Estimates, from a fitted model

Columns: ML-estimated energy gap [eV]; ML-estimated Young's modulus [GPa]; ML-estimated Debye temperature [K]; ML-estimated shear modulus [gigapascals]; ML-estimated atomic volume [Å³]
CaBiS3: 1.3, 59, 231, 23.8, 24.6
AgGdCl4: 4.5, 29.0, 179, 11.0, 24.6
orthorhombic perovskite NdLuO₃: 5.5, 197, 404, 79, 14.17
Cs₄HgSe₂S₂HO₀.₅: 2.0, 18.5, 121, 7.2, 33.6
BaSiAg₂S₄: 2.4, 48.6, 223, 18.7, 22.8
GaN0.88As0.12 (space group P63mc): 2.3, 242, 569, 100, 12.52
La₀.₉₈Pr₀.₀₂Cl₃: 6.9, 41.7, 237, 16.0, 26.7
Hf0.018Al0.102In0.5Ga0.38P: 2.0, 100, 351, 39.6, 22.9
CuSb₂S₄: 1.0, 36.7, 212, 14.6, 22.7
Ag₀.₃Li₀.₇GaTe₂: 1.5, 38.4, 193, 14.8, 28.6
LaP₄HO₁₂: 8.0, 67, 406, 26.9, 12.90
H₆C₂SeSI₂: 2.4, 13.0, 161, 5.1, 17.29
CsYbZnO₃: 3.7, 94, 286, 35.2, 16.53
Zn₀.₇S₀.₄₂Ga₀.₃As₀.₅₈: 1.8, 95, 320, 36.9, 21.1
CsNb3Se2S12: 1.6, 30.4, 204, 12.1, 24.5
LaTlS₂: 2.5, 55, 195, 21.0, 28.5